SnBeAg₂S₄ (#82) | ML-r2SCAN+rVV10 | effective hole mass 1.07 mₑ